ML estimates (not first-principles results):

ML-r2SCAN run on Ag₁₅HgPbPt₃Zn₁₈ (P6₃mc) finished: ħω_p = 4.73 eV
ML-r2SCAN run on ReB₂/BAs(001) Schottky junction finished: interfacial energy per unit area (γ_int) = 2.70 J m-2
ML-r2SCAN run on Sr3Sc2O7 (I4/mmm) finished: G = 58 GPa
ML-r2SCAN run on HfN₂Zn (Pmc2₁), (1 1 0) facet finished: ionization potential (IP) = 4.88 eV
ML-r2SCAN run on CsIn₂O₆Pu (I4/m) finished: electron effective mass = 8.9 m_0
ML-r²SCAN+rVV10, quasi-harmonic to first order run on BaCuDyTe₃ (Cmcm) finished: mean linear thermal expansion coefficient at room temperature from r2SCAN = 15.3 ppm/°C
ML-r²SCAN+rVV10 run on Ag₂AuSbTe₄ (I-42m), neutral V(Au), Au-rich finished: formation enthalpy = 0.26 eV
ML-r2SCAN run on Er₂S₄Sn (Fd-3m), at 300 K finished: lattice thermal conductivity κ_pure of isotopically pure material = 2.17 W/m-K
ML-r2SCAN run on AcBO₅Ti (C2/c), (1 1 0) facet, from the bulk band edges finished: ionization potential (IP) = 6.42 eV
ML-HSE06 run on Br₆Pb₂Pd (P2₁/c), (1 0 0) facet, from the bulk band edges finished: ionization potential (IP) = 7.14 eV
ML-r2SCAN run on amorphous SiO₂/HfO₂ with a mixed-oxide dipole layer (75% W, 25% In) (remark: a learned potential made the glass; this method failed a lab check; the HfO2 is largely crystalline) finished: shift in threshold voltage = -0.209 V
ML-r2SCAN run on Ta2B on Si(111) finished: interfacial energy per unit area (γ_int) = 1.19 J m-2
ML-r2SCAN run on Y3Ru2Al4 (C2/m) finished: ħω_p = 2.77 eV
an ML model of a dielectric-dependent hybrid + spin-orbit coupling run on KTaO₃/Sr₀.₅Ba₀.₅GeO₃ interface on a (001) SrHfO₃ substrate (remark: this method failed a lab check) finished: band offset VBM(first layer) − VBM(second layer) = -0.33 eV
ML-HSE06 + spin-orbit coupling run on In₀.₀₆₂₅Al₀.₁₂₅Ga₀.₈₁₂₅As/Si₀.₆₂₅Ge₀.₃₄₃₇₅Sn₀.₀₃₁₂₅ interface on a (001) GaAs substrate (remark: this method failed a lab check) finished: band offset CBM(second layer) − CBM(first layer) = -0.29 eV
ML-r2SCAN run on Ga₃Sb₄Ta (I4/mmm), (1 0 0) facet finished: specific surface energy = 0.35 J m-2
ML-r2SCAN run on Ru₅Sc₄Ti (P4/mmm), (1 0 1) facet finished: work function φ = 3.71 eV
ML-r²SCAN+rVV10 with HSE06 band edges run on CdLa₂S₄ (P-42c), Zr(La), in the growth that favours it most (remark: further charges may be stable) finished: formation energy (E_F = E_g/2) = 0.69 eV
ML-HSE06 + spin-orbit coupling run on InAs/In0.5625Al0.4375As0.875Sb0.125 on GaSb(001) (remark: this method failed a lab check) finished: band offset CBM(second layer) − CBM(first layer) = 0.53 eV
ML-HSE06 + spin-orbit coupling run on Ga₀.₇₅In₀.₂₅As/AlSb interface on a (001) InP substrate (remark: this method failed a lab check) finished: band offset VBM(first layer) − VBM(second layer) = -0.33 eV
ML-r²SCAN with HSE06 band edges run on ScIn₃/c-BN(001) Schottky junction (remark: this method failed a lab check) finished: Schottky barrier to the conduction band = 2.99 eV
ML-r2SCAN run on K2Zn3In2Ag3Pd3F26 (Pm) finished: electron effective mass = 6.4 m_0
ML-r2SCAN run on Ba₃Pt₂Sc₄ (Imma) finished: ħω_p = 1.77 eV
ML-r2SCAN run on Rh₃Sb₄U₃ (I-43d) finished: formation energy per atom = -0.77 eV/atom